Crystal & Space group & Method & Spin-orbit-corrected cohesive energy E_coh [eV atom⁻¹] \\
\hline
Nb5PtTe8 & F-43m & ML-r²SCAN & 4.31 \\
InPTe4 & P-42c & ML-r2SCAN+rVV10 & 2.55 \\
Ir2InSb & P-6m2 & ML-r²SCAN & 4.61 \\
SnGe2S6 & C2/c & ML-r2SCAN+rVV10 & 3.62 \\
Ba8RhAlAu2 & P2/m & ML-r²SCAN & 3.00 \\
Tm2Pt3Sn5 & Cmc21 & ML-r²SCAN & 4.68 \\
GeAuSi & I4/mmm & ML-r²SCAN & 3.78 \\
La2CuNi3Rh2 & Cm & ML-r²SCAN & 4.82 \\